Approximate values from a learned model

monoclinic Co2SeS3 (Pm), neutral vacancy on the Se sublattice, Se-rich regime; ML-r2SCAN+rVV10; formation enthalpy 1.26 eV
Bi2GeS4 (R-3m), neutral Bi vacancy, Bi-rich; ML-r2SCAN+rVV10; formation enthalpy 2.46 eV
orthorhombic SrLa2TiN4 (Cmcm), neutral vacancy on the N sublattice, N-rich regime; ML-r2SCAN; formation enthalpy 3.11 eV
orthorhombic Zr4InC2 (Cmcm), neutral vacancy on the C sublattice, C-rich regime; ML-r2SCAN; formation enthalpy 2.65 eV